| Crystal | Space group | Theory | Remark | Highest phonon wavenumber at q = 0 (without LO–TO splitting) [cm^-1] |
|---|---|---|---|---|
| CoMo2O8Sb2 | C2/c | ML-r2SCAN+U | without LO-TO splitting | 810 |